Cu$_2$SnGeS$_4$ in I$\bar{4}$ by ML-r2SCAN → C$_{33}$ 74 GPa